# Neural-network predictions for possibly hypothetical materials

ML-DFT-r2SCAN run on Zr₃InGaPb₃Au (space group P-62m, hexagonal) finished: unscreened plasma frequency = 2.7 eV